# Properties predicted by machine learning for materials that may not exist (not calculations)

ordered Sr0.25Ca0.75SbPO6 (R3, no. 146) was studied in ML-r2SCAN meta-GGA, where its static dielectric constant equals 9.9.
Within ML-r2SCAN meta-GGA, TiV2O7 (Amm2, no. 38) is found to have a static dielectric constant of 30.8.